formula & symmetry & case & method & remark & result \\
\hline
Ni(100)/1L-MoSSe (S side down) contact & - & - & ML-r²SCAN+rVV10 & - & W$_{ad}$ (unrelaxed) 1.8 J/m^2 \\
Al4AsP3 & Amm2 & - & ML-r²SCAN+rVV10 & - & B$_0$ 88 GPa \\
glassy lanthanum hafnium oxynitride (La$_{0.51}$Hf$_{0.49}$O$_{1.568}$N$_{0.118}$) & - & - & ML-DFT-r2SCAN & a learned potential made the glass & total dielectric constant (electronic + ionic) 23 \\
orthorhombic K$_3$LaBiSb & Pmmm & - & ML-DFT-HSE06 & - & estimated band gap 1.0 eV \\
monoclinic Ba$_2$Li$_2$MgHg$_2$BiSe$_8$ & P2$_1$ & - & ML-r²SCAN+rVV10 & - & shear modulus G 15 GPa \\
BaMn2(Bi2O7)2 & P-1 & - & ML-r²SCAN+U & - & estimated band gap 0.8 eV \\
glassy hafnium silicon oxynitride (Hf$_{0.59}$Si$_{0.41}$O$_{1.714}$N$_{0.19}$) & - & - & ML-r²SCAN+rVV10 & a learned potential made the glass & formation energy per atom (E$_{form}$) -3.2 eV/atom \\
orthorhombic Cs$_7$RbAc$_4$Sc$_4$Te$_{16}$ & Pca2$_1$ & - & ML-DFT-HSE06 & - & estimated band gap 2.1 eV \\
glassy La$_{0.61}$B$_{0.19}$Al$_{0.2}$O$_x$ & - & - & ML-r²SCAN with HSE06's shift & a learned potential made the glass; this method failed a lab check & estimated Tauc bandgap E$_g$ 5.5 eV \\
orthorhombic Y$_3$Rh$_2$Ga$_3$ & Cmcm & - & ML-DFT-r2SCAN & - & shear modulus G 30 GPa \\
amorphous Si82Y8Sr5Al5 oxide & - & - & ML-DFT-r2SCAN & a learned potential made the glass & estimated E$_{gap}$ (incl. tail states) 4.7 eV \\
RuB$_2$ on an AlGaN$_2$(10-10) substrate & - & - & ML-DFT-r2SCAN & - & interfacial energy per unit area (γ$_{int}$) 1.9 J/m^2 \\
Ga$_{0.125}$In$_{0.875}$As–Ga$_{0.125}$Al$_{0.875}$Sb heterointerface, coherently strained to (001)-oriented InP & - & - & ML-HSE06 + SOC & this method failed a lab check & conduction band step from In$_{0.875}$Ga$_{0.125}$As to Al$_{0.875}$Ga$_{0.125}$Sb 1.0 eV \\
YCu$_2$ on a Si(100) substrate, with Sc segregation & - & - & ML-r²SCAN with HSE06 band edges & this method failed a lab check & Schottky barrier height for electrons 0.2 eV \\
trigonal thallium iridate & P3$_1$21 & - & ML-DFT-r2SCAN & - & shear modulus G 79 GPa \\
cubic BaSrAuP & F-43m & - & ML-r²SCAN+rVV10 & - & electron effective mass m* 0.20 m₀ \\
PdTe$_2$/1L-ZrS$_2$ contact & - & - & ML-r²SCAN+rVV10 & - & W$_{ad}$ (unrelaxed) 0.3 J/m^2 \\
monoclinic KGaI$_3$ (011) surface & P2$_1$/c & - & ML-DFT-r2SCAN & - & IP 5.9 eV \\
rhombohedral HgMn$_3$Cl$_8$ (0001) surface & R-3m & - & ML-r²SCAN+rVV10 & - & IP 6.9 eV \\
monolayer SnO on ZrSiSe & - & - & ML-r²SCAN+rVV10 with HSE06 band edges & this method failed a lab check & Schottky barrier height for electrons 2.3 eV \\
Zr5ZnSb2 & I4/mcm & (001) surface & ML-DFT-r2SCAN & - & E$_{ads}$(F) from r2SCAN -3.0 eV \\
In0.75Al0.25P0.75Sb0.25/In0.625Al0.3125Ga0.0625As on GaAs(110) & - & - & ML-HSE06 + SOC & this method failed a lab check & valence band step from In$_{0.625}$Al$_{0.3125}$Ga$_{0.0625}$As to In$_{0.75}$Al$_{0.25}$P$_{0.75}$Sb$_{0.25}$ 0.1 eV \\
cubic CeTh$_7$O$_{16}$ & Fm-3m & - & ML-r²SCANh & - & estimated band gap 3.3 eV \\
TiB on a H-terminated diamond(100) substrate & - & - & ML-r²SCAN with HSE06 band edges & this method failed a lab check & Schottky barrier height for electrons 4.9 eV \\
orthorhombic Nb$_5$VMo$_6$ & Immm & - & ML-DFT-r2SCAN & - & mean linear CTE at 300 K 6 ×10⁻⁶ K⁻¹ \\
tetragonal GdScSi (213) surface & I4/mmm & - & ML-DFT-r2SCAN & - & γ$_{surf}$ 1.3 J/m^2 \\
triclinic Na$_2$Mo$_2$S$_3$ & P-1 & - & ML-DFT-HSE06 & - & ion-clamped dielectric constant 7.6 \\
MgCd3SeS3 & P1 & (01-1) surface & ML-DFT-r2SCAN & - & γ$_{surf}$ 0.5 J/m^2 \\
ZnHg2CdTe4 & I-42m & Hg and Zn on each other's sites, charge: 0 & ML-r²SCAN+rVV10 & - & defect formation energy E$_{form}$ of a closely spaced antisite pair 0.0 eV \\
cubic ZnSn$_3$O$_4$ & Pm-3m & - & ML-DFT-HSE06 & - & estimated band gap 0.0 eV \\
γ′-Cu$_3$Al(001) on top of SnSe(100) (Pnma) & - & - & ML-r²SCAN+rVV10 & this method failed a lab check & interface separation energy 0.9 J/m^2 \\
TiSe$_2$/1L-PdSe$_2$ contact & - & - & ML-r²SCAN+rVV10 with HSE06 band edges & this method failed a lab check & Schottky barrier height for electrons 1.6 eV \\